Neither calculated nor measured, every value below is a machine-learned model's estimate of what the named method would find. Some random noise has been added.

Surrogate HSE06 interstitial-to-cluster binding energy for the vacancy-centred SbV cluster in Si with an extra Ta atom between lattice sites attached (remark: all defects neutral): 2.5 eV.
If you need the stepwise interstitial binding energy for interstitial Sc bound to the vacancy-dopant cluster C4V in Si (Fd-3m) (remark: all defects neutral), surrogate HSE06 gives 5.6 eV.
The neutral complex binding energy obtained with surrogate HSE06 for the first-neighbour pair formed by an extra W atom between lattice sites and one Se atom in place of a host Si atom in SiGe, ordered as zinc blende (the real alloy is random) is 0.3 eV.
The surrogate r2SCAN+rVV10 functional places the work of separation (relaxed separated slabs minus the joined interface, per unit area, with the impurity on its preferred side) for an interface holding S impurities at 6.0e14 cm⁻² between TiAl(101) and Hf-ended orthorhombic perovskite-type SrHfO3(101) (remark: this method failed a lab check: a work of adhesion's change between two substrates) at 0.9 J/m².
Surrogate HSE06 pair stabilization energy (energy saved by combining two neutral defects into a neutral complex) for Pt substituting for Hf with Sb substituting for Hf as its nearest neighbour in Hf0.5Zr0.5O2 in hafnia's polar orthorhombic form, with Hf and Zr in alternate (001) planes: 3.9 eV.
